## monoclinic Rb3TlS3 (space group C2/m, #12)
ML-r2SCAN+rVV10 results
bulk over shear modulus: 2.58

## Be6Tc2SbAu5 (space group R-3m)
ML-r²SCAN results
bulk over shear modulus: 2.96

## orthorhombic La14Bi11SbAs2 (space group Cmcm, #63)
ML-r2SCAN+rVV10 results
bulk over shear modulus: 1.76

## SnZn7 (space group Fm-3m)
ML-r²SCAN results
bulk over shear modulus: 6.03

## Zn3In4Te4 (space group C2/m)
ML-r²SCAN results
bulk over shear modulus: 2.29

## monoclinic Sr2CuAl2 (space group C2/m, #12)
ML-r²SCAN results
bulk over shear modulus: 1.85

## tetragonal CaPd2Si2 (space group P4/nmm, #129)
ML-r²SCAN results
bulk over shear modulus: 3.16

## tetragonal AuGaZrO4 (space group P4/nmm, #129)
ML-r²SCAN results
bulk over shear modulus: 3.63